# Output of a DFT surrogate for possibly hypothetical materials (not calculations)

crystal  symmetry  method  hole mass [m_e]
triclinic KRbMn₂I₆  P1  ML-r²SCAN+U+rVV10  3.9
YInF6  Fm-3m  ML-r2SCAN  3.7
monoclinic BaGa₂Si₂O₈  P2₁/c  ML-r2SCAN  18.5
monoclinic MnAs₂S₄  C2/m  ML-r²SCAN+rVV10  1.48